Predictions of a model fitted to DFT for real and hypothetical materials (not simulated directly).

* orthorhombic Fr₂RuF₅ (Cmcm, No. 63): ML-r2SCAN meta-GGA electron effective mass 33 mₑ